# Estimates from a network trained on simulations for known or invented materials

Q: What does ML-r2SCAN+rVV10 give for TiAl (101) bonded to Si-terminated La2SiO5 (010) (X1 oxyorthosilicate structure) (remark: this method failed a lab check)?
A: The work of separation is 1.25 J/m².

Task: estimate the ML-r2SCAN+U result for Fr2KCrF6 (Fm-3m).
Answer: electron effective mass 6.7 m_e

Q: What does ML-HSE06 hybrid DFT give for Ra3Mo2O9 (C2/c) (remark: without LO-TO splitting)?
A: The highest zone-center phonon is 872 cm-1.

Q: What does ML-r2SCAN meta-GGA give for a crystalline Au3Mn/a-Al2O3 stack, with 4.5 O/nm² at the interface (remark: a learned potential made the glass; this method failed a lab check)?
A: The effective work function is 6.09 eV.

Task: estimate the ML-HSE06 hybrid DFT result for Ce8Gd2O19 (P-4m2).
Answer: estimated band gap 3.33 eV

Q: What does ML-HSE06 on a learned potential's paths give for Zn migration by the vacancy mechanism in ZnGa2O4 (Fd-3m) (charge: 2, path: the easiest)?
A: The migration barrier is 0.62 eV.

Task: estimate the ML-r2SCAN+U result for a (11-26)-oriented surface of FeMoH6 (R-3).
Answer: surface energy 0.61 J/m2

Q: What does ML-r2SCAN+rVV10 give for Y4SnSeS2 (P2/m)?
A: The formation energy is -1.87 eV/atom.

Task: estimate the ML-r2SCAN meta-GGA result for a Zr3Cd/a-Al2O3 stack (remark: a learned potential made the glass).
Answer: unrelaxed work of separation 2.04 J/m²

Task: estimate the ML-r2SCAN meta-GGA result for a (010)-oriented surface of Sc2Ta7GaSi3B2 (Fmm2).
Answer: surface energy 2.49 J/m2

Q: What does an ML model of the study of a defect (r2SCAN+rVV10, against HSE06's band edges, with one trapped carrier's self-interaction removed) give for a phosphorus interstitial defect in ZnBeSn2As4 (I-4) (remark: further charges may be stable)?
A: The defect's formation energy in mid-gap, under the growth that favours it is 2.92 eV.

Q: What does ML-r2SCAN meta-GGA give for a (001)-oriented surface of CsMo14In4 (P4/mmm)?
A: The work function is 1.81 eV.

Task: estimate the ML-r2SCAN meta-GGA result for a (100)-oriented surface of Th15AlB2S12 (I4/m).
Answer: work function 2.59 eV

Q: What does ML-r2SCAN+rVV10 give for the (130) surface of Cs3TlNi2Te4 (Cmcm) (from the bulk band edges)?
A: The ionization potential is 3.47 eV.

Task: estimate the ML-r2SCAN+U result for a (101)-oriented surface of MgTaNbO6 (P21212) (from the bulk band edges).
Answer: ionization potential 7.55 eV

Task: estimate the ML-r2SCAN meta-GGA result for a-Al-Ba-P-Ge-O (cation ratio Al:Ba:P:Ge = 60:16:16:8) (remark: a learned potential made the glass).
Answer: static dielectric constant 8.1